NaBeB4 (#63) was studied in ML-r2SCAN, where its K0 equals 110 GPa.

amorphous SiO2/HfO2 with an oxide layer of 50% Tb and 50% Tc was studied in ML-r2SCAN (remark: a learned potential made the glass; this method failed a lab check; the HfO2 is largely crystalline), where its threshold voltage shift equals -0.30 V.

the La0.5Y0.5ScO3–CaSnO3 heterointerface, pseudomorphic on La0.5Y0.5ScO3(001) was studied in an ML model of a dielectric-dependent hybrid + SOC (remark: this method failed a lab check), where its valence band lineup (La0.5Y0.5ScO3 measured from CaSnO3) equals 0.8 eV.

Within ML-r2SCAN, the point defect V_S⁰ in Sr3Ga2As2S2 (#166) (S-rich conditions) is found to have an E_f of 5.3 eV.

Within ML-HSE06, As on Se's site in MgSe2 (Pa-3) (remark: further charges may be stable) is found to have an acceptor ionization energy (0/1−) of 1.0 eV.

Y3Pt8Au (#160) was studied in ML-r2SCAN+rVV10, where its K0 equals 192 GPa.

Within ML-r2SCAN+rVV10 with HSE06 band edges, WSi2(001) (I4/mmm)/Ba5Sb4(100) (Cmce) (remark: this method failed a lab check) is found to have an n-type Schottky barrier of 0.3 eV.

Within ML-r2SCAN, the interface between crystalline Lu and a-Al2O3 (remark: a learned potential made the glass; this method failed a lab check) is found to have a Φm,eff of 3.3 eV.